Estimated by a model fitted to DFT

La(0001) (P6_3/mmc) with a ZrN(100) (Fm-3m) overlayer
functional: surrogate r2SCAN+rVV10
work of separation: 2.05 J/m²

WB(001) (I4_1/amd) with a Cd(10-11) (P6_3/mmc) overlayer
functional: surrogate r2SCAN+rVV10
work of separation: 2.21 J/m²

YMg(110) (Pm-3m) with an YRh2(111) (Fd-3m) overlayer
functional: surrogate r2SCAN+rVV10
work of separation: 2.89 J/m²

Cs2Se3(110) (Cmc2_1) with a PdCoO2(0001) (R-3m) overlayer
functional: surrogate r2SCAN+rVV10
remark: this method failed a lab check: work of separation
work of separation: 1.29 J/m²

PbF2(111) (Fm-3m) with a ThCu2P2(0001) (P-3m1) overlayer
functional: surrogate r2SCAN+rVV10
work of separation: 0.82 J/m²

SrS(100) (Fm-3m) with a Ta4N5(001) (I4/m) overlayer
functional: surrogate r2SCAN+rVV10
remark: this method failed a lab check: work of separation
work of separation: 0.88 J/m²

TiB2(10-11) (P6/mmm) with a Fe3C(110) (Pnma) overlayer
functional: surrogate r2SCAN+rVV10
work of separation: 4.19 J/m²

Pb(100) (Fm-3m) with a TaN(10-11) (P-62m) overlayer
functional: surrogate r2SCAN+rVV10
work of separation: 1.42 J/m²

C(110) (Fd-3m) with an AlTi4N3(0001) (P6_3/mmc) overlayer
functional: surrogate r2SCAN+rVV10
remark: this method failed a lab check: work of separation
work of separation: 6.84 J/m²

LaNi2(111) (Fd-3m) with a HfSi2(010) (Cmcm) overlayer
functional: surrogate r2SCAN+rVV10
work of separation: 3.19 J/m²

YNiBi(110) (F-43m) with a TiSb2(101) (I4/mcm) overlayer
functional: surrogate r2SCAN+rVV10
remark: this method failed a lab check: work of separation
work of separation: 1.81 J/m²

Fm-3m LaSe(100) on Im-3m Na(110)
functional: surrogate r2SCAN+rVV10
work of separation: 0.42 J/m²